Values estimated by a neural network.

crystal  functional  remark  density [g/cm3]
aluminum silicon lanthanum oxynitride glass (Al₀.₄₇Si₀.₃₉La₀.₁₄O₀.₆₇₈N₀.₆₇₈)  ML-r2SCAN+rVV10  a learned potential made the glass  3.67
Ta₀.₄₈Lu₀.₄₂Hf₀.₁Ox glass  ML-r2SCAN+rVV10  a learned potential made the glass  8.69
amorphous Co74B15C11  ML-DFT (r2SCAN)  a learned potential made the glass  8.21
Ca–Si–Sb–Te glass (6 at.% Ca, 19 at.% Si, 27 at.% Sb and 48 at.% Te)  ML-r2SCAN+rVV10  a learned potential made the glass  5.01
amorphous Fe78B13Al4Co5  ML-DFT (r2SCAN)  a learned potential made the glass  7.32
amorphous Ga53B47 oxynitride with 11% N  ML-r2SCAN+rVV10  a learned potential made the glass  3.80
aluminum zirconium oxynitride glass (Al₀.₉₁Zr₀.₀₉O₁.₃₂₄N₀.₁₄₇)  ML-r2SCAN+rVV10  a learned potential made the glass  3.43
In–As–Se–S glass (19 at.% In, 9 at.% As, 6 at.% Se and 66 at.% S)  ML-r2SCAN+rVV10  a learned potential made the glass  3.50
amorphous Ni31Co54B15  ML-DFT (r2SCAN)  a learned potential made the glass  8.54
amorphous Ge14Sb4Bi69S13  ML-r2SCAN+rVV10  a learned potential made the glass  7.04
Ge–As–Se glass (20 at.% Ge, 56 at.% As and 24 at.% Se)  ML-r2SCAN+rVV10  a learned potential made the glass  4.67
amorphous Co90Zr7La3  ML-DFT (r2SCAN)  a learned potential made the glass  8.51
amorphous Sn54Zn20Zr14Hf12 oxide  ML-r2SCAN+rVV10  a learned potential made the glass  6.67
In₀.₅₁Hf₀.₂₇Ga₀.₂₂Ox glass  ML-r2SCAN+rVV10  a learned potential made the glass  7.28
Y₀.₄₆Ta₀.₂₈Pb₀.₂₆Ox glass  ML-r2SCAN+rVV10  a learned potential made the glass  7.09
amorphous Zr37Ba29Hf27Al7 oxide  ML-r2SCAN+rVV10  a learned potential made the glass  6.15
amorphous Ba49Hf39Ti12 oxide  ML-r2SCAN+rVV10  a learned potential made the glass  6.43
Ti–Sb–Se glass (26 at.% Ti, 16 at.% Sb and 58 at.% Se)  ML-r2SCAN+rVV10  a learned potential made the glass  4.81
silicon aluminum oxynitride glass (Si₀.₆₉Al₀.₃₁O₁.₁₄₄N₀.₄₆₇)  ML-r2SCAN+rVV10  a learned potential made the glass  2.74
non-crystalline Fe–Ta–B (58 at.% Fe, 17 at.% Ta and 25 at.% B)  ML-DFT (r2SCAN)  a learned potential made the glass  9.80
non-crystalline Co–Fe–Ti–Ni (58 at.% Co, 19 at.% Fe, 15 at.% Ti and 8 at.% Ni)  ML-DFT (r2SCAN)  a learned potential made the glass  7.95
zirconium hafnium oxynitride glass (Zr₀.₇₃Hf₀.₂₇O₁.₄₀₅N₀.₃₉₆)  ML-r2SCAN+rVV10  a learned potential made the glass  6.71
amorphous Sb57B43 oxynitride with 14% N  ML-r2SCAN+rVV10  a learned potential made the glass  4.72
non-crystalline Zr–W–B (57 at.% Zr, 20 at.% W and 23 at.% B)  ML-DFT (r2SCAN)  a learned potential made the glass  8.51